ML-r²SCAN gives Ga₆SrZn₄ [#40] a mean interband ε2 from 800 to 2500 nm of 74.6.
ML-r²SCAN predicts that Nb₂RhSb [#123] has a mean interband ε2 from 800 to 2500 nm of 39.2.
ML-r2SCAN+rVV10 gives BaLa3Se4 [P63/mmc] a mean interband ε2 from 800 to 2500 nm of 10.0.
ML-r²SCAN predicts that La2Pd2Ga [Immm] has a mean interband ε2 from 800 to 2500 nm of 35.5.
ML-r²SCAN gives NO₃P₃Sc₈ [#166] a mean interband ε2 from 800 to 2500 nm of 18.8.
ML-r²SCAN predicts that Au₂In₂Y₅ [#64] has a mean interband ε2 from 800 to 2500 nm of 39.1.
ML-r²SCAN gives Mg₂Ni₂Rh [#71] a mean interband ε2 from 800 to 2500 nm of 37.4.
ML-r²SCAN gives MgPt₈Y₂Zr₁₀ [#12] a mean interband ε2 from 800 to 2500 nm of 42.0.
ML-r²SCAN predicts that Ni₃ScSi₄Sn₆ [#12] has a mean interband ε2 from 800 to 2500 nm of 48.8.
ML-r2SCAN+rVV10 gives AsLa₄N₂Si₂ [#12] a mean interband ε2 from 800 to 2500 nm of 6.8.
ML-r²SCAN predicts that Ba3Mg3Al8In3Ag2 [Pm] has a mean interband ε2 from 800 to 2500 nm of 40.4.
ML-r²SCAN predicts that Au₁₀Ir₁₂La₉SrZn₁₃ [#123] has a mean interband ε2 from 800 to 2500 nm of 37.6.
ML-r²SCAN gives TaMoSi2N5 [R3m] a mean interband ε2 from 800 to 2500 nm of 3.5.
ML-r²SCAN gives InMg₃Sr [#107] a mean interband ε2 from 800 to 2500 nm of 27.4.
ML-r²SCAN gives LaS₄Y₃ [#65] a mean interband ε2 from 800 to 2500 nm of 2.7.
ML-r²SCAN predicts that InPS₂Zr₄ [#215] has a mean interband ε2 from 800 to 2500 nm of 36.8.